Machine-learning estimates, not calculations

Calculations on P63/mmc Zr(0001) on P-3m1 CaMg2N2(10-11) with ML-estimated r²SCAN+rVV10 (remark: this method failed a lab check: work of separation) yield a work of separation of 1.5 J/m2.